Approximate values from a learned model for possibly hypothetical materials

Calculations on Li₂ZnGeSe₄ [I4̄2m, No. 121] (at a temperature of 300 K) with ML-r²SCAN yield a 50% quantile of the κL-weighted phonon frequency distribution of 41 cm^-1. Calculations on La₃CuO₆ [P2/m, No. 10] (at a temperature of 300 K) with ML-r²SCAN yield a 50% quantile of the κL-weighted phonon frequency distribution of 57 cm^-1.